Approximate values from a learned model (not simulated directly).

We ran ML-r2SCAN+rVV10 on monoclinic Al2TiCl8(10-1) surface (P21/c, #14) (from the bulk band edges) and found that its ionization potential is 5.90 eV.
We ran ML-HSE06 on monoclinic potassium yttrium polyphosphate(13-2) surface (C2/c, #15) (from the bulk band edges) and found that its ionization potential is 9.34 eV.
When tetragonal Ba3TiS5(100) surface (I4/mcm, #140) (from the bulk band edges) is calculated with ML-r2SCAN+rVV10, the ionization potential is 4.19 eV.
We ran ML-HSE06 on orthorhombic ordered BaSrSi0.5Ge0.5S4(100) surface (Pnma, #62) (from the bulk band edges) and found that its ionization potential is 5.99 eV.
When monoclinic Gd2ZnS4(100) surface (C2/m, #12) (from the bulk band edges) is calculated with ML-HSE06, the ionization potential is 6.84 eV.
When orthorhombic In2Ga3As3S3(310) surface (Cmm2, #35) (from the bulk band edges) is calculated with ML-HSE06, the ionization potential is 5.89 eV.
We ran ML-r2SCAN on triclinic Pb2F5(100) surface (P-1, #2) (from the bulk band edges) and found that its ionization potential is 7.50 eV.
We ran ML-HSE06 on monoclinic CsDyHgS3(210) surface (Pm, #6) (from the bulk band edges) (remark: 4f levels left out) and found that its ionization potential is 5.52 eV.
We ran ML-HSE06 on monoclinic Li2FeAlO4(230) surface (Pc, #7) (from the bulk band edges) and found that its ionization potential is 7.25 eV.
We ran ML-HSE06 on the (100) surface of TiPN3 (C2/c) (from the bulk band edges) and found that its ionization potential is 6.64 eV.
When orthorhombic Ac2GeS4(001) surface (Pnma, #62) (from the bulk band edges) is calculated with ML-r2SCAN, the ionization potential is 4.88 eV.
When monoclinic ordered Na3Sc2InSe3.6S2.4(011) surface (P21/c, #14) (from the bulk band edges) is calculated with ML-r2SCAN, the ionization potential is 5.08 eV.
When triclinic HAs3O8(-311) surface (P1, #1) (from the bulk band edges) is calculated with ML-r2SCAN, the ionization potential is 9.15 eV.
We ran ML-r2SCAN on cubic BaSr26O27(110) surface (Fm-3m, #225) (from the bulk band edges) and found that its ionization potential is 3.77 eV.
When monoclinic Li5AgS3(100) surface (C2/c, #15) (from the bulk band edges) is calculated with ML-r2SCAN+rVV10, the ionization potential is 4.49 eV.
When rhombohedral nickel bromide(0001) surface (R-3m, #166) (from the bulk band edges) is calculated with ML-HSE06, the ionization potential is 7.38 eV.
When orthorhombic Y2MgO4(010) surface (Cmce, #64) (from the bulk band edges) is calculated with ML-r2SCAN+U, the ionization potential is 5.26 eV.
We ran ML-r2SCAN on rhombohedral Sr2ZrGeO6(11-20) surface (R3m, #160) (from the bulk band edges) and found that its ionization potential is 6.70 eV.
When rhombohedral TlAg2AlF6(01-12) surface (R-3, #148) (from the bulk band edges) is calculated with ML-HSE06, the ionization potential is 7.23 eV.
We ran ML-HSE06 on trigonal Cr(OH)2(10-10) surface (P-3m1, #164) (from the bulk band edges) and found that its ionization potential is 4.81 eV.
When monoclinic Co4InO8(40-1) surface (C2/m, #12) (from the bulk band edges) is calculated with ML-HSE06, the ionization potential is 7.26 eV.
We ran ML-HSE06 on the (10-14) surface of YAl(ScO3)2 (R-3) (from the bulk band edges) and found that its ionization potential is 7.49 eV.
When hexagonal ScAl3C3(0001) surface (P63/mmc, #194) (from the bulk band edges) is calculated with ML-HSE06, the ionization potential is 1.99 eV.
We ran ML-HSE06 on monoclinic Li4GaRuO6(11-1) surface (C2, #5) (from the bulk band edges) and found that its ionization potential is 6.59 eV.